# Learned estimates of DFT results for materials that may not exist (not simulated directly)

compound & symmetry & case & method & remark & result \\
\hline
barium titanate (11-20) [R3m] on ceria(110) [Fm-3m] & - & - & ML-r2SCAN+rVV10 with HSE06 band edges & - & valence band lineup (BaTiO3 measured from CeO2) -0.07 eV \\
Fm-3m Co2FeAl(110) on Fm-3m ZrO2(111) & - & - & ML-r2SCAN+rVV10 & this method failed a lab check & interface separation energy 1.33 J m⁻² \\
AlPO4 & P2/c & interstitial Pd & an ML model of the study of a defect (r2SCAN, against HSE06's band edges) & further charges may be stable & defect formation energy at mid-gap under the most favorable growth conditions 3.43 eV \\
thulium oxyiodide (001) [P4/nmm] on magnesium silicon nitride (010) [Pna21] & - & - & ML-r2SCAN+rVV10 with HSE06 band edges & 4f levels left out & valence band lineup (TmOI measured from MgSiN2) -0.39 eV \\